a-Se0.59As0.26Ga0.15 was studied in ML-r²SCAN (remark: a learned potential made the glass), where its static relative permittivity ε_r equals 13. Within ML-r²SCAN, a-Zr0.69Ba0.19Nb0.12O1.87 (remark: a learned potential made the glass) is found to have a static relative permittivity ε_r of 21. Within ML-r²SCAN, a-Bi0.77Na0.13Si0.1O1.42 (remark: a learned potential made the glass) is found to have a static relative permittivity ε_r of 22. Within ML-r²SCAN, a-S0.66Nb0.23Ge0.11 (remark: a learned potential made the glass) is found to have a static relative permittivity ε_r of 11. Within ML-r²SCAN, amorphous silicon strontium oxynitride (Si0.9Sr0.1O1.244N0.437) (remark: a learned potential made the glass) is found to have a static relative permittivity ε_r of 6.1. amorphous niobium magnesium zirconium boron oxynitride (Nb0.6Mg0.16Zr0.13B0.11O1.042N0.695) was studied in ML-r²SCAN (remark: a learned potential made the glass), where its static relative permittivity ε_r equals 25. a-Al0.48Si0.4Hf0.12O1.76 was studied in ML-r²SCAN (remark: a learned potential made the glass), where its static relative permittivity ε_r equals 7.2. Within ML-r²SCAN, amorphous Si42Ti30Nb28 oxide (remark: a learned potential made the glass) is found to have a static relative permittivity ε_r of 11. amorphous Hf42Al35Ge23 oxide was studied in ML-r²SCAN (remark: a learned potential made the glass), where its static relative permittivity ε_r equals 13. Within ML-r²SCAN, a-La0.35Al0.35Zr0.3O1.65 (remark: a learned potential made the glass) is found to have a static relative permittivity ε_r of 19. amorphous Zr79Fe16Si5 oxide was studied in ML-r²SCAN (remark: a learned potential made the glass), where its static relative permittivity ε_r equals 22. a-Se0.61Zn0.32Sn0.07 was studied in ML-r²SCAN (remark: a learned potential made the glass), where its static relative permittivity ε_r equals 13.